ML estimates for known or invented materials (not calculations).

[ML-HSE06] Rb2Co3S4 in Ibam, (100) surface, from the bulk band edges: electron affinity (EA) = 2.47 eV
[ML-r²SCAN] (10-17) LuZnGaO4 surface in #160, from the bulk band edges: electron affinity (EA) = 3.25 eV
[ML-HSE06] (1 0 3) PtCa3O4 surface in #121, from the bulk band edges: electron affinity (EA) = 1.44 eV
[ML-r²SCAN] cadmium germanium diarsenide (CdGeAs2) in #122, (1 1 0) slab, from the bulk band edges: electron affinity (EA) = 4.80 eV
[ML-HSE06] nickel(II) metavanadate (NiV2O6) in #60, (1 2 0) slab, from the bulk band edges: electron affinity (EA) = 5.73 eV
[ML-r²SCAN] Sr5CaGaF15 in I4/m, (301) surface, from the bulk band edges: electron affinity (EA) = 1.45 eV
[ML-r²SCAN+rVV10] (0 1 3) Sr2TmInSe5 surface in #2, from the bulk band edges (remark: 4f levels left out): electron affinity (EA) = 3.42 eV
[ML-HSE06] (1 2 1) Sr2GeO3Cl2 surface in #87, from the bulk band edges: electron affinity (EA) = 2.00 eV
[ML-HSE06] Ta2O5 in C2/m, (101) surface, from the bulk band edges: electron affinity (EA) = 3.80 eV
[ML-r²SCAN+U] cobalt(II) carbonate (CoCO3) in #167, (01-114) slab, from the bulk band edges: electron affinity (EA) = 3.55 eV
[ML-HSE06] (2 0 -1) SnSe7 surface in #5, from the bulk band edges: electron affinity (EA) = 4.40 eV
[ML-r²SCAN] (1 0 3) AgBTe2 surface in #122, from the bulk band edges: electron affinity (EA) = 3.54 eV